Surrogate-model predictions

Compound & Space group & System & Method & Result \\
\hline
BN & F-43m & complex of the In-on-B substitution and the Mn_i defect at nearest-neighbour separation & ML-HSE06 & binding energy in the neutral charge state 0.5 eV \\
β-Si3N4 & - & complex of a Ga atom occupying a Si site and an extra, interstitial C atom & estimated HSE06 & Fermi-level-dependent binding energy at the valence band's top 1.19 eV \\
4H-carborundum & - & Pt replacing Si neighboring vanadium replacing Si & surrogate HSE06 & binding energy of the complex ((Pt_{Si}-vanadium_{Si})[-3] formed from Pt_{Si}[-2] + vanadium_{Si}[-1], positive means attraction) -0.4 eV \\
monoclinic HfO2 & P21/c & Ca on the Hf sublattice adjacent to an extra Co atom between lattice sites & estimated HSE06 & defect-pair binding energy for Ca_Hf(0) + Co_i(+2) → Ca_Hf–Co_i(+2) 1.1 eV \\
2H-WSe2 & - & Ag on W's site next to N on Se's site & ML-predicted HSE06 & neutral binding energy 0.5 eV \\
cubic Sc2O3 & - & Al replacing a Sc atom paired with In replacing a Sc atom & estimated HSE06 & complex binding energy for total charge +1 0.13 eV \\
wurtzite AlN & - & 1NN complex of a single S atom replacing N with substitutional Ta on the Al site & estimated HSE06 & binding energy (positive if they attract) (Fermi level at the valence band's top) -1.29 eV \\
alpha-quartz GeO2 & - & substitutional N on the O sublattice beside substitutional Mn on the Ge sublattice & ML-estimated HSE06 & binding energy (positive if they attract) (Mn_Ge(0) + N_O(0) → Mn_Ge–N_O(0)) 0.95 eV \\
orthorhombic Si2N2O & - & P_Si-Zn_Si complex & ML-predicted HSE06 & binding energy (positive if they attract) (P_Si(-1) + Zn_Si(-2) → P_Si–Zn_Si(-3)) -0.59 eV \\
periclase (MgO) & - & In_Mg-Ti_Mg pair & ML-predicted HSE06 & energy released by the reaction In_Mg(0) + Ti_Mg(0) + e⁻ → In_Mg–Ti_Mg(-1) 0.32 eV \\
In0.5Ga0.5As, with In and Ga in alternate (001) planes (the real alloy is mostly random) & - & interstitial F as a nearest neighbour of the Mg_Ga substitutional defect & ML-predicted HSE06 & binding energy (positive if they attract) (Fermi level at the valence band's top) 0.67 eV \\
cubic AsB & - & vanadium interstitial defect complexed with a Co interstitial defect & estimated hybrid DFT (HSE06) & pair binding energy (energy released on pairing) for Fermi level at the conduction band minimum 0.89 eV \\
monoclinic ZrO2 & - & W substituting for Zr next to Y in place of one Zr atom & estimated HSE06 & binding energy for W_Zr(0) + Y_Zr(-1) → W_Zr–Y_Zr(-1) 0.11 eV \\
theta-Al2O3 & - & B replacing an Al atom paired with Mg on the Al site & surrogate HSE06 & binding energy (positive if they attract) (between neutral defects) 0.87 eV \\
zinc-blende ZnTe & - & Mn interstitial and the Na_Zn substitutional defect side by side & ML-predicted HSE06 & binding energy at E_F = mid-gap 0.61 eV \\
HfZrO4 & Pc & Be on the Zr sublattice and a single Si atom replacing O on neighbouring sites, an ordered alloy & ML-predicted HSE06 & neutral binding energy 6.51 eV \\
bixbyite In2O3 & - & Be on In's site next to interstitial Na & ML-predicted HSE06 & fixed-charge binding energy (q = 0) 0.95 eV \\
wurtzite GaN & - & nearest-neighbour configuration of La at a site normally held by Ga and substitutional C on the Ga site & estimated HSE06 & charge-conserving binding energy for C_Ga(+1) + La_Ga(+1) → C_Ga–La_Ga(+2) 1.03 eV \\
germanium & - & substitutional Te on the Ge site as a nearest neighbour of Cu at an interstitial site & surrogate HSE06 & fixed-charge binding energy (q = +1) 0.01 eV \\
anatase (TiO2) & - & extra, interstitial hydrogen atom beside carbon in place of one oxygen atom & estimated HSE06 & binding energy (positive if they attract) (C_O(+2) + H_i(+1) → C_O–H_i(+3)) 0.47 eV \\
C & Fd-3m & substitutional Te on the C site adjacent to substitutional La on the C site & ML-estimated HSE06 & binding energy when E_F lies at the valence band's top 0.89 eV \\
alpha-quartz SiO2 & P3221 & substitutional Sb on the Si sublattice next to interstitial Na & surrogate HSE06 & equilibrium binding energy at the conduction band's bottom 1.06 eV \\
silicon & - & one Ag atom in place of a host Si atom as a nearest neighbour of the Fe interstitial & ML-predicted HSE06 & binding energy (positive if they attract) (between neutral defects) 1.07 eV \\
β-Ga2O3 & - & C at an interstitial site and a single B atom replacing Ga side by side & ML-HSE06 & energy lowering upon pairing, B_Ga(0) + C_i(0) → B_Ga–C_i(0) 1.2 eV \\
wurtzite ZnO & - & interstitial Mn directly beside substitutional Ga on the Zn site & estimated HSE06 & charge-neutral pair binding energy 0.09 eV \\
zinc-blende CdTe & - & complex of a K_Cd substitution and Ta on the Cd site & ML-HSE06 & stabilization energy of the pair in K_Cd(-1) + Ta_Cd(+1) → K_Cd–Ta_Cd(0) 0.31 eV \\
zinc-blende ZnS & F-43m & complex of C in place of one S atom and C on the S site & ML-HSE06 & binding energy for all-neutral constituents 1.87 eV \\
zinc-blende GaAs & - & one Na atom in an interstitial position with substitutional F on the As site as its nearest neighbour & estimated HSE06 & binding energy of the neutral pair 0.72 eV \\
bulk 2H-MoS2 & - & nearest-neighbor pair of Ta substituting for Mo and Sb substituting for Mo & ML-predicted HSE06 & energy released by the reaction Sb_Mo(-1) + Ta_Mo(-1) → Sb_Mo–Ta_Mo(-2) -0.45 eV \\
A-type La2O3 & - & C on O's site next to interstitial Fe & surrogate HSE06 & binding energy (positive if they attract) (C_O(-1) + Fe_i(0) → C_O–Fe_i(-1)) 1 eV \\
tungstenite (WS2) & P63/mmc & S vacancy next to an extra Fe atom between lattice sites & ML-predicted HSE06 & binding energy of the pair in charge state 0 1.84 eV \\
zinc-blende AlAs & - & first-neighbour pair formed by one F atom in an interstitial position and W occupying one Al site & surrogate HSE06 & energy gain upon W_Al(+1) + F_i(+1) → W_Al–F_i(+2) 0.97 eV \\